Estimated by a model fitted to DFT

Within estimated HSE06, C at a site normally held by S and one Al atom in place of a host W atom on neighbouring sites in 2H-WS2 (P63/mmc) is found to have a binding energy of the complex formed via Al_W(-2) + C_S(-1) → Al_W–C_S(-3) of -0.44 eV.